Estimates from a network trained on simulations for materials that may not exist (not first-principles results):

a-Mn₀.₉₃B₀.₀₇; ML-DFT (r2SCAN) (remark: a learned potential made the glass); per-atom formation energy 0.20 eV per atom
a-Cr₀.₉₁Mg₀.₀₉ (3.100 g/cc); ML-r2SCAN+rVV10 (remark: a learned potential made the glass); per-atom formation energy 0.54 eV per atom
melt-quenched amorphous Zr₀.₇₃K₀.₂₇O₁.₅₉; ML-r2SCAN+rVV10 (remark: a learned potential made the glass); per-atom formation energy -3.42 eV per atom
melt-quenched amorphous phosphorus aluminum oxynitride (Al/(P+Al) = 0.34, N/(N+O) = 0.25); ML-r2SCAN+rVV10 (remark: a learned potential made the glass); per-atom formation energy -2.22 eV per atom
melt-quenched amorphous In₀.₈₁Hf₀.₁₉O₁.₅₉; ML-r2SCAN+rVV10 (remark: a learned potential made the glass); per-atom formation energy -2.20 eV per atom
a-Zr₀.₆₇Ir₀.₂₁Ta₀.₁₂; ML-DFT (r2SCAN) (remark: a learned potential made the glass); per-atom formation energy -0.32 eV per atom
amorphous Si42Al30B28 oxynitride with 50% N; ML-r2SCAN+rVV10 (remark: a learned potential made the glass); per-atom formation energy -1.93 eV per atom
melt-quenched amorphous Ta₀.₅₅Si₀.₃₁Hf₀.₁₄O₂.₂₇; ML-r2SCAN+rVV10 (remark: a learned potential made the glass); per-atom formation energy -3.08 eV per atom
amorphous P52La37Ti11 oxide; ML-r2SCAN+rVV10 (remark: a learned potential made the glass); per-atom formation energy -3.12 eV per atom
amorphous Mg nitride; ML-r2SCAN+rVV10 (remark: a learned potential made the glass); per-atom formation energy -0.81 eV per atom
melt-quenched amorphous Ti₀.₈₅Ir₀.₀₉O₀.₀₆ (2.374 g/cc); ML-r2SCAN+rVV10 (remark: a learned potential made the glass); per-atom formation energy -0.38 eV per atom
a-Ni₀.₅₇Ta₀.₃₆P₀.₀₇; ML-DFT (r2SCAN) (remark: a learned potential made the glass); per-atom formation energy -0.22 eV per atom
amorphous Sn54Ga39In7 oxide; ML-r2SCAN+rVV10 (remark: a learned potential made the glass); per-atom formation energy -1.83 eV per atom
melt-quenched amorphous N-B-Si-C (31 at.% B, 18 at.% Si and 13 at.% C, balance N, 2.659 g/cc); ML-r2SCAN+rVV10 (remark: a learned potential made the glass); per-atom formation energy -0.60 eV per atom
amorphous Mn57Zr43 oxide; ML-r2SCAN+rVV10 (remark: a learned potential made the glass); per-atom formation energy -2.56 eV per atom
amorphous Fe53Co26B16Ga5; ML-DFT (r2SCAN) (remark: a learned potential made the glass); per-atom formation energy 0.02 eV per atom
melt-quenched amorphous S₀.₄₇Se₀.₂₃Ge₀.₁₉As₀.₁₁; ML-r2SCAN+rVV10 (remark: a learned potential made the glass); per-atom formation energy -0.16 eV per atom
amorphous Sc45Se55; ML-r2SCAN+rVV10 (remark: a learned potential made the glass); per-atom formation energy -1.64 eV per atom
melt-quenched amorphous Ge₀.₅₁Te₀.₃₁In₀.₁₁Sn₀.₀₇; ML-r2SCAN+rVV10 (remark: a learned potential made the glass); per-atom formation energy 0.02 eV per atom
melt-quenched amorphous Sb₀.₇₈Te₀.₁₁B₀.₀₆Ge₀.₀₅; ML-r2SCAN+rVV10 (remark: a learned potential made the glass); per-atom formation energy 0.12 eV per atom
a-Nb₀.₇₁Hf₀.₁₁Mo₀.₁₁P₀.₀₇; ML-DFT (r2SCAN) (remark: a learned potential made the glass); per-atom formation energy 0.00 eV per atom
melt-quenched amorphous H₀.₅₁Hf₀.₂C₀.₁₅Si₀.₁₄ (2.054 g/cc); ML-r2SCAN+rVV10 (remark: a learned potential made the glass); per-atom formation energy -0.27 eV per atom
melt-quenched amorphous Si₀.₄₅Zr₀.₃₃Hf₀.₁₆Ti₀.₀₆O₂; ML-r2SCAN+rVV10 (remark: a learned potential made the glass); per-atom formation energy -3.30 eV per atom
a-Zr₀.₈₁Y₀.₁₉; ML-DFT (r2SCAN) (remark: a learned potential made the glass); per-atom formation energy 0.16 eV per atom
amorphous Ca52La22Ga22P4 oxide; ML-r2SCAN+rVV10 (remark: a learned potential made the glass); per-atom formation energy -3.03 eV per atom
melt-quenched amorphous In₀.₈₄P₀.₁₁Ge₀.₀₅O₁.₆₄; ML-r2SCAN+rVV10 (remark: a learned potential made the glass); per-atom formation energy -1.90 eV per atom
amorphous Hf42Zr30Al28 oxide; ML-r2SCAN+rVV10 (remark: a learned potential made the glass); per-atom formation energy -3.58 eV per atom
melt-quenched amorphous Hf₀.₆₁Nb₀.₃₆Zr₀.₀₃O₂.₁₈; ML-r2SCAN+rVV10 (remark: a learned potential made the glass); per-atom formation energy -3.40 eV per atom
a-Ta₀.₇₇B₀.₂₃ (2.484 g/cc); ML-r2SCAN+rVV10 (remark: a learned potential made the glass); per-atom formation energy 0.10 eV per atom
melt-quenched amorphous Zr₀.₅₃Hf₀.₂₁Y₀.₂₁Bi₀.₀₅O₁.₈₇; ML-r2SCAN+rVV10 (remark: a learned potential made the glass); per-atom formation energy -3.65 eV per atom
melt-quenched amorphous aluminum silicon lithium oxynitride (Si/(Al+Si+Li) = 0.15, Li/(Al+Si+Li) = 0.14, N/(N+O) = 0.27); ML-r2SCAN+rVV10 (remark: a learned potential made the glass); per-atom formation energy -2.57 eV per atom
melt-quenched amorphous La₀.₈₅Hf₀.₀₇Ba₀.₀₈O₁.₄₉; ML-r2SCAN+rVV10 (remark: a learned potential made the glass); per-atom formation energy -3.62 eV per atom